These calculated values have been blurred a little, so none is exact

Compound & Space group & Case & Theory & Remark & Result \\
\hline
Hf0.5Zr0.5O2 in hafnia's polar orthorhombic form, with Hf and Zr in alternate (001) planes & - & C replacing an O atom paired with substitutional Si on the Hf sublattice & approximate HSE06 & - & binding energy (positive if they attract) (between neutral defects) 1.54 eV \\
monoclinic ZrO2 & - & vacant O site beside a Sr atom occupying a Zr site & approximate HSE06 & the host may rearrange around Sr_Zr(0) & binding energy in the neutral charge state 6.79 eV \\
monoclinic HfO2 & - & Si atom occupying a Hf site beside a Si atom occupying a Hf site & approximate HSE06 & some electrons of Si_Hf–Si_Hf(-4) may be the host's own; Si_Hf–Si_Hf(-4) may not be converged; some electrons of Si_Hf(-2) may be the host's own & binding energy (positive if they attract) (Si_Hf(-2) + Si_Hf(-2) → Si_Hf–Si_Hf(-4)) 0.12 eV \\
InGaZnO4 & P2/m & Ga replacing a Zn atom next to an extra, interstitial O atom, an ordered alloy & approximate HSE06 & - & complex binding energy for total charge -1 0.81 eV \\
Ge-I & - & C_Ge substitutional defect immediately neighbouring a single Ga atom replacing Ge & approximate HSE06 & - & neutral binding energy 0.62 eV \\
alpha-quartz SiO2 & P3221 & nearest-neighbor pair of hafnium on the silicon site and gallium substituting for silicon & approximate HSE06 & Ga_Si–Hf_Si(-1) is lower with its parts further apart & binding energy at E_F = mid-gap -0.8 eV \\
α-Al2O3 & - & nearest-neighbour pair of La at a site normally held by Al and the C_Al substitutional defect & approximate HSE06 & the host may rearrange around C_Al(-2) & energy gain upon C_Al(-2) + La_Al(0) → C_Al–La_Al(-2) 1.46 eV \\
CaF2 & Fm-3m & Na_Ca-O_F complex & approximate HSE06 & the host may rearrange around Na_Ca–O_F(0) & binding energy of the neutral pair 2.06 eV \\